Task: estimate the ML-r²SCAN+U result for Fe3B2Si3O12 in Cc.
Answer: gap to the next-higher conduction band in the same spin channel 0.01 eV

Q: What does ML-r2SCAN give for Nd4NiOPo6 in P63mc?
A: The gap to the next-higher conduction band in the same spin channel is 0.00 eV.

Task: estimate the ML-r2SCAN result for PuS2Se2Sr2 in P1.
Answer: gap to the next-higher conduction band in the same spin channel 0.04 eV

Q: What does ML-r²SCAN+rVV10 give for InMn2SbSe4 in I-42m?
A: The gap to the next-higher conduction band in the same spin channel is 0.20 eV.

Q: What does ML-r²SCAN+rVV10 give for CsRb5Mn2SnSe7 in R3m?
A: The gap to the next-higher conduction band in the same spin channel is 0.34 eV.

Q: What does ML-r²SCAN+rVV10 give for Gd2TeO2 in P-3m1?
A: The gap to the next-higher conduction band in the same spin channel is 0.54 eV.

Task: estimate the ML-r2SCAN result for Ca2Re3Te8 in C2/m.
Answer: gap to the next-higher conduction band in the same spin channel 0.08 eV

Q: What does ML-r2SCAN give for La4MnOS6 in P63mc?
A: The gap to the next-higher conduction band in the same spin channel is 0.00 eV.